copper (Cu), Pd as a dilute alloying solute / ML-r2SCAN / heat of solution from its element -0.33 eV
cubic BeS$_{2}$ [Pa$\bar{3}$] / ML-HSE06 / electronic permittivity 6.90
Co3Fe on amorphous HfO2 / ML-r2SCAN (remark: a learned potential made the glass; this method failed a lab check) / effective work function 4.25 eV
cubic manganese metal (Mn) [P4$_{1}$32], Se as a dilute alloying solute / ML-r2SCAN / heat of solution from its element -0.20 eV
TbZn2Sb2Pd9 [P21/m] / ML-r2SCAN (remark: 4f levels left out) / predicted band gap 0.00 eV
triclinic La$_{15}$YSi$_{24}$O$_{72}$ [P1] / ML-r²SCAN and HSE06 / electronic permittivity 2.94
SrCaSn(100) [Pnma]/Cu$_{2}$ZnSnS$_{4}$(100) [I$\bar{4}$] junction / ML-r²SCAN+rVV10 with HSE06 band edges / valence offset (film less substrate) 0.72 eV
Y$_{0.56}$Ta$_{0.28}$Al$_{0.16}$O$_{1.78}$ glass / ML-r²SCAN+rVV10 (remark: a learned potential made the glass) / density 6.05 g/cm³
Au(111) [Fm$\bar{3}$m]/Bi$_{2}$Al$_{4}$O$_{9}$(100) [Pbam] interface / ML-r²SCAN+rVV10 with HSE06 band edges (remark: this method failed a lab check) / electron barrier 2.49 eV
orthorhombic Sc$_{2}$PdO$_{4}$ [Cmce] / ML-r2SCAN / hole mass 1.73 m_e
tetragonal Ca$_{2}$FeNi$_{3}$P$_{4}$ [P$\bar{4}$m2] / ML-r2SCAN / resistivity at 300 K 46.1 μΩ cm
hexagonal Sr$_{7}$Ca(0001) surface [P$\bar{6}$m2] / ML-r2SCAN / surface energy 0.37 J/m2
monoclinic RbPbIO$_{6}$ [C2/c], T = 300 K / ML-r2SCAN / isotopically pure lattice thermal conductivity 2.19 W/(m K)
monoclinic Ba$_{2}$InSiBiO$_{8}$ [C2/c] / ML-r2SCAN / static dielectric constant 14.3
SF [C2/m] / ML-r²SCAN+rVV10 / bulk modulus 15.0 GPa
TiSi$_{2}$(111) [Fddd] covered by ZrN(100) [Fm$\bar{3}$m] / ML-r²SCAN+rVV10 (remark: this method failed a lab check) / work of separation 1.73 J/m²
orthorhombic Sc$_{3}$Ni$_{2}$Ge$_{3}$ [Cmcm] / ML-r2SCAN / shear modulus 71 GPa
triclinic C$_{12}$H$_{8}$KFN$_{4}$O$_{7}$ [P$\bar{1}$] / ML-r²SCAN+rVV10 / formation energy -0.40 eV/atom
amorphous K48Ir37P8Na7 oxide / ML-r²SCAN+rVV10 (remark: a learned potential made the glass) / density 5.10 g/cm³
La$_{0.81}$Ta$_{0.19}$O$_{1.69}$ glass / ML-r2SCAN (remark: a learned potential made the glass) / static dielectric constant 25.2
Zr3SnO [Cmcm], (021) surface / ML-r2SCAN / surface energy 1.51 J/m2
Li2BeCl4 [P21/c], (001) surface / ML-r2SCAN / surface energy 0.15 J/m2
W3Tc [Fm-3m], (211) surface / ML-r2SCAN / surface energy 3.47 J/m2
Si$_{0.69}$Ta$_{0.31}$O$_{2.16}$ glass / ML-r²SCAN+rVV10 (remark: a learned potential made the glass) / density 3.91 g/cm³